Provenance: each value below was estimated by a machine-learned model emulating the named method, and none was calculated or measured. Some random noise has been added.

Density functional theory with ML-HSE06 puts the binding energy (drop in energy from two distant neutral defects to one neutral pair) for Hf occupying one W site directly beside the P_W substitutional defect in bulk 2H-WS2 at 0.73 eV.
According to ML-HSE06, the binding energy (energy released when two neutral defects form a neutral pair) for the nearest-neighbour pair of Co substituting for In and Se at a site normally held by O in InGaZnO4 equals about 0.61 eV.
For reference, the ML-HSE06 binding energy (energy released when two neutral defects form a neutral pair) for a pair of adjacent defects in ZnS comprising a single Sb atom replacing S and one Ag atom in an interstitial position is about 2.91 eV.
Estimated pairwise binding energy for Sc2O3 with Sb occupying one Sc site sitting right next to an interstitial Cu atom (remark: all defects neutral) (ML-HSE06): 0.97 eV.
Density functional theory with ML-HSE06 puts the neutral binding energy (referenced to the two isolated neutral defects, positive if pairing is favoured) for a pair of adjacent defects in α-Al2O3 comprising a single Co interstitial and a single Pt interstitial at about 2.4 eV.
Here the binding energy (neutral pair relative to its separate neutral parts, positive if bound) for anatase TiO2 in which an empty Ti lattice site has captured an extra Co atom between lattice sites is given by ML-HSE06 as about 6.4 eV.
ML-HSE06 | the nearest-neighbour configuration of a single W interstitial and an extra Li atom between lattice sites in orthorhombic Si2N2O | pair binding energy (energy of the isolated neutral defects minus that of the neutral pair) | 0.8 eV
If you need the pair stabilization energy (energy saved by combining two neutral defects into a neutral complex) for the 1NN complex of the Sb_Zn substitutional defect with Li at a site normally held by Zn in zinc-blende ZnSe, ML-HSE06 gives about 2.42 eV.
For the pair binding energy for As substituting for O and an interstitial Ru atom on neighbouring sites in HfSiO4 (I41/amd) (remark: all defects neutral), the ML-HSE06 value is 5.13 eV.
The table lists the ML-HSE06 neutral-state binding energy for the C interstitial and Ti on the Sn sublattice on neighbouring sites in litharge-type SnO as about 1.7 eV.
Our ML-HSE06 estimate of the pairing energy (isolated neutral defects minus neutral pair, positive if bound) for the Sc adatom directly beside an adsorbed vanadium atom in monolayer MoSe2 is 0.82 eV.
Here the pair binding energy (neutral charge states, negative if unbound) for the nearest-neighbour configuration of one Hf atom in place of a host Si atom and Te substituting for C in 4H-SiC is given by ML-HSE06 as 0.23 eV.
For reference, the ML-HSE06 binding energy (cost of moving the two defects far apart, all species neutral) for the V_O defect as a nearest neighbour of the Be_Al substitutional defect in Al2O3 (R-3c) is 4.25 eV.
Estimated binding energy (energy released when two neutral defects form a neutral pair) for Ta at an interstitial site and Cu at a site normally held by Hf in adjacent positions in the HfO2 (Pca21) lattice (ML-HSE06): 8.0 eV.
For a system consisting of La substituting for Mo in the first coordination shell of one Nb atom adsorbed on the sheet in monolayer MoS2, the ML-HSE06 pair stabilization energy (energy saved by combining two neutral defects into a neutral complex) is about 0.88 eV.
The entry for the first-neighbour pair formed by the Li adatom and an extra Hf atom on the monolayer in monolayer WS2 (remark: all defects neutral) records the ML-HSE06 binding energy as 2.03 eV.
The ML-HSE06 binding energy (separated minus paired, all defects neutral) for Br at a site normally held by Sb and substitutional Re on the Ga site on neighbouring sites in zinc-blende GaSb is about 0.23 eV.
